Machine-learning estimates (not calculations):

With ML-DFT-r2SCAN, we obtain for platinum in rhodium at 550 K a grain-boundary segregation free energy ΔG_seg of -0.2 eV.

Calculations on lithium in tungsten at 700 K with ML-DFT-r2SCAN yield a grain-boundary segregation free energy ΔG_seg of -0.8 eV.

Calculations on Li in Pd at 450 K with ML-DFT-r2SCAN yield a grain-boundary segregation free energy ΔG_seg of 0.0 eV.

Calculations on thallium in cobalt at 600 K with ML-DFT-r2SCAN yield a grain-boundary segregation free energy ΔG_seg of -0.9 eV.

With ML-DFT-r2SCAN, we obtain for nitrogen in aluminum at 500 K a grain-boundary segregation free energy ΔG_seg of -0.4 eV.

Calculations on zinc in silver at 800 K with ML-DFT-r2SCAN yield a grain-boundary segregation free energy ΔG_seg of -0.1 eV.

Calculations on hydrogen in cobalt at 500 K with ML-DFT-r2SCAN yield a grain-boundary segregation free energy ΔG_seg of -0.2 eV.

Calculations on hafnium in tungsten at 450 K with ML-DFT-r2SCAN yield a grain-boundary segregation free energy ΔG_seg of -0.7 eV.

Calculations on potassium in nickel at 900 K with ML-DFT-r2SCAN yield a grain-boundary segregation free energy ΔG_seg of -2.0 eV.

Calculations on iodine in aluminum at 550 K with ML-DFT-r2SCAN yield a grain-boundary segregation free energy ΔG_seg of -1.8 eV.

With ML-DFT-r2SCAN, we obtain for tellurium in aluminum at 400 K a grain-boundary segregation free energy ΔG_seg of -1.1 eV.

Calculations on Ru in Ta at 800 K with ML-DFT-r2SCAN yield a grain-boundary segregation free energy ΔG_seg of -0.4 eV.

With ML-DFT-r2SCAN, we obtain for calcium in iridium at 900 K a grain-boundary segregation free energy ΔG_seg of -1.5 eV.

With ML-DFT-r2SCAN, we obtain for phosphorus in aluminum at 650 K a grain-boundary segregation free energy ΔG_seg of -0.6 eV.

With ML-DFT-r2SCAN, we obtain for V in Rh at 400 K a grain-boundary segregation free energy ΔG_seg of -0.1 eV.

Calculations on titanium in copper at 750 K with ML-DFT-r2SCAN yield a grain-boundary segregation free energy ΔG_seg of -0.4 eV.

With ML-DFT-r2SCAN, we obtain for palladium in tantalum at 450 K a grain-boundary segregation free energy ΔG_seg of -0.6 eV.

With ML-DFT-r2SCAN, we obtain for I in Ni at 400 K a grain-boundary segregation free energy ΔG_seg of -1.4 eV.

Calculations on indium in aluminum at 500 K with ML-DFT-r2SCAN yield a grain-boundary segregation free energy ΔG_seg of -0.5 eV.

With ML-DFT-r2SCAN, we obtain for calcium in nickel at 750 K a grain-boundary segregation free energy ΔG_seg of -1.6 eV.

With ML-DFT-r2SCAN, we obtain for vanadium in palladium at 650 K a grain-boundary segregation free energy ΔG_seg of -0.1 eV.

With ML-DFT-r2SCAN, we obtain for selenium in cobalt at 400 K a grain-boundary segregation free energy ΔG_seg of -0.8 eV.

With ML-DFT-r2SCAN, we obtain for arsenic in copper at 850 K a grain-boundary segregation free energy ΔG_seg of -0.6 eV.

Calculations on ruthenium in aluminum at 900 K with ML-DFT-r2SCAN yield a grain-boundary segregation free energy ΔG_seg of -0.5 eV.